Estimates from a network trained on simulations for known or invented materials

Compound	Functional	Remark	Work of separation [J/m²]
Fm-3m KCl(100) on P63mc AlN(0001)B, fit 4	ML-r²SCAN+rVV10	this method failed a lab check	0.85
Fm-3m Pd(111) on P6/mmm HfB2(0001), fit 4	ML-r²SCAN+rVV10	this method failed a lab check	5.74
InGaP2(100) (P-4m2) [zincblende (110)] on Ti2O(0001) (P-3m1)	ML-r²SCAN+rVV10	this method failed a lab check	3.23
Pb2ZrTiO6(110) (I4mm) [perovskite (100)] on PbTiO3(100) (Pm-3m)	ML-r²SCAN+rVV10	this method failed a lab check	2.59
SrO(100) (Fm-3m) on MgGeN2(010) (Pna21), coincidence cell 2	ML-r²SCAN+rVV10	this method failed a lab check	1.18
Pm-3m MgPd(110) on P-3m1 Ge2As2Te5(0001)	ML-r²SCAN+rVV10	this method failed a lab check	0.96
LaCd(110) (Pm-3m) on HfS2(0001) (P-3m1)	ML-r²SCAN+rVV10	this method failed a lab check	1.39
SrTiO3(110) (Pm-3m) on IrO2(100) (P42/mnm)	ML-r²SCAN+rVV10	this method failed a lab check	2.30
Ta5Ge3(101) (I4/mcm) on Sb2Te3(0001) (R-3m)	ML-r²SCAN+rVV10	this method failed a lab check	1.85
Pt2Si(101) (I4/mmm) on CuInS2(110) (I-42d)	ML-r²SCAN+rVV10	this method failed a lab check	1.27
CrB(010) (Cmcm) on CdHgTe2(100) (P-4m2) [zincblende (110)]	ML-r²SCAN+rVV10	this method failed a lab check	2.09
Sm2O2S(0001) (P-3m1) on NiS(10-11) (R3m), coincidence cell 3	ML-r²SCAN+rVV10	this method failed a lab check	0.86
Pd7Se4(110) (P21212) on SiGe(110) (F-43m), coincidence cell 2	ML-r²SCAN+rVV10	this method failed a lab check	2.49
Bi(01-12) (R-3m) on SrO(100) (Fm-3m), coincidence cell 2	ML-r²SCAN+rVV10	this method failed a lab check	0.41
I41/amd Sn(100) on R-3m Sr3P2O8(0001)	ML-r²SCAN+rVV10	this method failed a lab check	0.38
TiW(110) (Fd-3m) [bcc (110)] on ScGe(010) (Cmcm)	ML-r²SCAN+rVV10	this method failed a lab check	3.03
PbTi3O7(101) (P21/m) on BaO2(110) (I4/mmm), coincidence cell 3	ML-r²SCAN+rVV10	this method failed a lab check	0.87
Pmmn CuTe(001) on I4/mmm Sr2ZnN2(001)	ML-r²SCAN+rVV10	this method failed a lab check	0.68
F-43m InP(110) on I4/mcm Ba3SiO5(112)	ML-r²SCAN+rVV10	this method failed a lab check	0.65
ZrSi2(010) (Cmcm) on AlGaAs2(112) (P-4m2) [zincblende (110)]	ML-r²SCAN+rVV10	this method failed a lab check	1.92
P4/nmm LaOF(100) on R-3c AlF3(10-14)	ML-r²SCAN+rVV10	this method failed a lab check	1.06
Ni5Ge3(100) (C2) on Ge2Sb2Te5(0001) (P-3m1)	ML-r²SCAN+rVV10	this method failed a lab check	1.40
NbN(100) (Fm-3m) on Ca3SnO(110) (Pm-3m)	ML-r²SCAN+rVV10	this method failed a lab check	0.88
Fm-3m Pt(100) on P42/mnm CrO2(110), fit 4	ML-r²SCAN+rVV10	this method failed a lab check	1.95